Output of a DFT surrogate for possibly hypothetical materials (not simulated directly).

ML-PBEsol run on FeGa3Ir2 (#60) finished: predicted band gap = 0.00 eV
ML-TASK run on B2O12Sr3Ti3 (#189) finished: predicted band gap = 3.18 eV
ML-r2SCAN run on Al4In9S21Tl3 (#2) finished: predicted band gap = 2.26 eV
ML-r2SCAN run on Ga4Sn4Zn (#194) finished: predicted band gap = 0.00 eV
ML-r2SCAN+rVV10 run on Ag2Cl5Rb3 (#71) finished: predicted band gap = 2.58 eV
ML-r2SCAN run on CoMn2Ni (#216) finished: predicted band gap = 0.00 eV
ML-r2SCANh run on YIn17Al6O36 (P1) finished: predicted band gap = 3.33 eV
ML-r2SCAN+U run on Cd3O12Te2Zn3 (#5) finished: predicted band gap = 1.54 eV
ML-r2SCAN+rVV10 run on K2UTe3 (C2/m) finished: predicted band gap = 0.59 eV
ML-r2SCAN run on Ba3CeHg24 (P4/mmm) finished: predicted band gap = 0.00 eV
ML-r2SCAN run on AlPtTiZr (#216) finished: predicted band gap = 0.04 eV
ML-r2SCAN run on LaMg9Pd2 (#141) finished: predicted band gap = 0.00 eV
ML-r2SCAN+rVV10 run on Rb2YNpS4 (P2/m) finished: predicted band gap = 0.74 eV
ML-r2SCAN run on FeO6Y3 (#148) finished: predicted band gap = 1.78 eV
ML-r2SCANh run on ClHoMoO4 (#12) (remark: 4f levels left out) finished: predicted band gap = 3.68 eV
ML-PBEsol run on AuBe3Pt2 (#166) finished: predicted band gap = 0.00 eV